Learned estimates of DFT results for known or invented materials:

We ran ML-GGA-PBEsol on the (221) surface of TiIn3 in Pm-3m and found that its surface energy is 0.7 J/m2.
We ran ML-r2SCAN+rVV10 on amorphous Ti55La26Hf19 oxide (remark: a learned potential made the glass) and found that its density is 5.7 g/cm³.
When LaMgCuP2 in P3m1 is calculated with ML-r²SCAN (remark: without LO-TO splitting), the top optical phonon is 348 cm-1.
When a native gallium interstitial in GaP in F-43m is calculated with ML-HSE (remark: further charges may be stable), the transition level above valence band (+1/0) is 2.3 eV.
When amorphous Si80Mg13La7 oxynitride with 26% N is calculated with ML-r²SCAN (remark: a learned potential made the glass), the formation energy is -2.4 eV/atom.
When K3LaO3 in Imma (temp. 300 K) is calculated with ML-r²SCAN, the isotopically pure lattice thermal conductivity is 2.3 W/(m K).
When a neutral platinum-site vacancy in La6Pt5Zn in P2/m (Pt-rich regime) is calculated with ML-r²SCAN, the defect formation energy is 2.3 eV.
When the Sr2HfTe4(100) surface in Pbam is calculated with ML-r²SCAN, the ionization energy is 4.9 eV.
When Ta3Cu on an amorphous SiO2 substrate is calculated with ML-r²SCAN (remark: a learned potential made the glass; this method failed a lab check), the effective work function is 4.0 eV.
When the FrK4F5(010) surface in C2/m is calculated with ML-r2SCAN+rVV10, the surface energy is 0.4 J/m2.
We ran ML-HSE06 + spin-orbit coupling on InP/In0.5Al0.5As0.5625Sb0.4375 on In0.55Ga0.45As(110) (remark: this method failed a lab check) and found that its hole barrier from the first layer into the second is -0.8 eV.
When In0.3125Al0.3125Ga0.375As/Al0.75Ga0.25As on InP(001) is calculated with ML-HSE06 + spin-orbit coupling (remark: this method failed a lab check), the hole barrier from the first layer into the second is 0.1 eV.